Rough figures, taken from calculations and perturbed at random

[approximate r2SCAN] Si2N2O (Cmc21), H_i^-1, orthorhombic: migration barrier (along [0 1 0]) = 0.86 eV
[approximate HSE06] alpha-quartz SiO2 (P3221), C_O-P_Si complex (remark: the host may rearrange around C_O–P_Si(+3); C_O–P_Si(+3) may not be converged): thermodynamic charge transition level (+3/+1) from the valence band = 0.39 eV
[approximate HSE06] rutile SnO2, nearest-neighbor pair of substitutional nitrogen on the oxygen sublattice and indium on the tin site (remark: In_Sn–N_O(+4) may not be converged; N_O(+5) can rearrange into a lower defect; N_O(+5) may not be converged; the host may rearrange around N_O(+5)): Fermi-level-dependent binding energy at the valence band's top = 2.48 eV
[approximate HSE06] zincite (ZnO), 1NN complex of Al substituting for Zn with one Ag atom in place of a host Zn atom: pair binding energy for a Fermi level at the valence band's top = 0.29 eV
[approximate HSE06] monoclinic ZrO2, Al on Zr's site next to Sc on Zr's site: Fermi-level-dependent binding energy at the conduction band's bottom = 0.05 eV
[approximate r2SCAN] HfO2, Fe on interstitial sites carrying total charge 0, polar orthorhombic, unpaired electrons: 2: migration energy (along [0 0 1]) = 1.3 eV
[approximate HSE06] BN (F-43m), complex of Mg replacing a B atom and a vacancy on the B site (remark: Mg_B–v_B(-4) may not be converged; Mg_B–v_B can rearrange into a lower defect): E(-3/-4) − E_VBM = 5.26 eV
[approximate HSE06] hexagonal GaN, As on N's site next to Li on Ga's site (remark: As_N–Li_Ga can rearrange into a lower defect): charge-conserving binding energy for As_N(0) + Li_Ga(0) → As_N–Li_Ga(0) = 1.93 eV
[approximate r2SCAN] Sc2O3, La_i carrying total charge +3, bixbyite: migration enthalpy (in all three dimensions) = 2.67 eV
[approximate HSE06] zinc-blende GaP (F-43m), cadmium in place of one gallium atom next to oxygen substituting for phosphorus: binding energy of the complex formed via Cd_Ga(-1) + O_P(+1) → Cd_Ga–O_P(0) = 0.8 eV
[approximate HSE06] sapphire (Al2O3), complex of C substituting for Al and Zr replacing an Al atom (remark: C_Al–Zr_Al(0) has rearranged away from the named sites): location of ε(+2/0) above the valence band edge = 4.52 eV
[approximate r2SCAN] zinc-blende BAs, Zn in interstitial configuration, q = 0 (remark: In r2SCAN a form with the displaced host atom further from the guest, or the host further rearranged, lies up to 0.3 eV below the lowest compact form): energy barrier for diffusion (excluding formation) (in all three dimensions) = 0.71 eV
[approximate HSE06] YF3 (Pnma), Br migration by the interstitial mechanism, orthorhombic, charge -1: migration barrier (within the (1 0 0) plane) = 0.76 eV
[approximate HSE06] HfSiO4 (I41/amd), F in place of one O atom paired with a F atom occupying an O site (remark: F_O–F_O(0) has rearranged away from the named sites; the host may rearrange around F_O–F_O(0); the host may rearrange around F_O–F_O(-2)): thermodynamic charge transition level (0/-2) from the valence band = 6.51 eV
[approximate r2SCAN] ZnSe (F-43m), +2 state of Ti interstitial, zinc-blende, unpaired electrons: 2 (remark: The search reached its limit of time before it had tried every likely hop, so a lower path is likelier than usual): migration barrier (in all three dimensions) = 1.52 eV
[approximate HSE06] HfZrO4 (Pc), Y substituting for Hf beside La in place of one Hf atom, an ordered alloy (remark: the host may rearrange around La_Hf–Y_Hf(+2); the host may rearrange around La_Hf–Y_Hf(+1)): +2/+1 thermodynamic level (from VBM) = 0.9 eV
[approximate HSE06] diamond, complex of Be replacing a C atom and O replacing a C atom: binding energy of the pair in charge state -1 = 5.07 eV
[approximate HSE06] cubic GaSb, Si_Sb substitutional defect next to Si at a site normally held by Sb: binding energy for E_F pinned at mid-gap = -0.07 eV
[approximate r2SCAN] quartz-type GeO2, +1 state of vacancy-mediated N_O (V_O partner) (remark: r2SCAN's barrier changed by -0.34 eV from the smaller supercell to the larger, so it may not be converged in the cell's size; In r2SCAN a form with the empty site further from the guest, or the host further rearranged, lies up to 1.4 eV below the lowest compact form; The r2SCAN search in 243 sites also met a path whose top is at only about 2.0 eV): activation energy for migration (in all three dimensions) = 2.59 eV
[approximate r2SCAN] Mo (Im-3m), H(i), bcc: migration energy (in all three dimensions) = 0.06 eV
[approximate r2SCAN] YOF, interstitial Ga atom carrying total charge +1, rhombohedral: rate-limiting migration barrier (within the (0 0 1) plane) = 1.91 eV
[approximate r2SCAN] tetragonal SrTiO3, N on interstitial sites in the -1 charge state: migration enthalpy (in all three dimensions) = 0.99 eV
[approximate HSE06] hexagonal La2O3 (P-3m1), complex of N in place of one O atom and an Y atom occupying a La site (remark: the host may rearrange around N_O–Y_La(+2)): transition level above valence band (+2/0) = 1.52 eV
[approximate HSE06] diamond cubic Si, complex of carbon in place of one silicon atom and tellurium replacing a silicon atom: binding energy (positive if they attract) (C_Si(0) + Te_Si(+1) → C_Si–Te_Si(+1)) = 0.82 eV
[approximate HSE06] 2H-AlN, complex of hafnium replacing an aluminum atom and yttrium replacing an aluminum atom: pair binding energy for a Fermi level at the valence band's top = -0.18 eV
[approximate r2SCAN] InGaZnO4 (P2/m), interstitial K atoms in charge state +1, ordered crystalline (remark: r2SCAN's barrier changed by -0.36 eV from the smaller supercell to the larger, so it may not be converged in the cell's size; In r2SCAN a form with the displaced host atom further from the guest, or the host further rearranged, lies up to 0.2 eV below the lowest compact form): rate-limiting migration barrier (along [0 1 0]) = 1.22 eV
[approximate r2SCAN] 3C-SiC, Te_Si + V_Si complex in the 0 charge state (remark: r2SCAN's barrier changed by +0.47 eV from the smaller supercell to the larger, so it may not be converged in the cell's size; The program warned of excitonic_instability at the lowest form or on the highest hop, so an electronic state may not be the lowest; At the highest saddle the closed shell isn't the lowest electronic state): activation energy for migration (in all three dimensions) = 5.47 eV
[approximate HSE06] ZnTe, Si on interstitial sites carrying total charge +2, zinc-blende: migration energy (in all three dimensions) = 1.33 eV
[approximate HSE06] cubic GaAs, Ga on As's site next to Si on As's site: energy released by the reaction Ga_As(0) + Si_As(-1) → Ga_As–Si_As(-1) = 0.37 eV
[approximate HSE06] SiGe, ordered as zinc blende (the real alloy is random), complex of a single Ga atom replacing Si and an extra H atom between lattice sites at nearest-neighbour separation: binding energy, neutral complex from neutral partners = 1.52 eV
[approximate r2SCAN] InGaAs2 (P-4m2), 0 state of mobile interstitial Ni, ordered zinc-blende: kinetic barrier to long-range diffusion (in all three dimensions) = 0.4 eV
[approximate r2SCAN] Pt, Pd_Pt–V_Pt complex, fcc: long-range migration barrier (in all three dimensions) = 0.89 eV